Estimates, from a fitted model

Per our discussion, Pr4Mn5Ge6 has an ML-estimated hardness of 454 HV.
Per our discussion, Mg0.8Be0.2O has an ML-estimated static dielectric constant of 6.8.
Per our discussion, Cs0.4Rb0.6I has an ML-estimated energy gap of 6.01 eV.
Per our discussion, YZr3 has an ML-estimated hardness of 129 HV.
Per our discussion, Cs5GeP4S12 has an ML-estimated energy gap of 2.20 eV.
Per our discussion, Cs0.75Rb0.25CuO2 has an ML-estimated volume per atom of 22.0 Å³ per atom.
Per our discussion, PbF has an ML-estimated enthalpy of formation ΔH_f of -1.8 eV/atom.
Per our discussion, C2/c CaGeS3 has an ML-estimated enthalpy of formation ΔH_f of -1.2 eV/atom.
Per our discussion, H5NCl2 has an ML-estimated melting temperature of 320 K.
Per our discussion, Sb6OsS11 has an ML-estimated polycrystalline shear modulus of 18.7 gigapascals.
Per our discussion, Tc2Te7 has an ML-estimated melting temperature of 1300 K.
Per our discussion, GaGd2PO7 (Fd-3m) has an ML-estimated lattice constant a of 9.05 Å.
Per our discussion, CsAg2Nb3H2O10 has an ML-estimated static dielectric constant of 19.2.
Per our discussion, SrSn(SiO3)3 has an ML-estimated static dielectric constant of 10.3.
Per our discussion, silver monohydride (AgH) has an ML-estimated refractive index of 2.32.
Per our discussion, Sn9CoY4 has an ML-estimated melting temperature of 1100 K.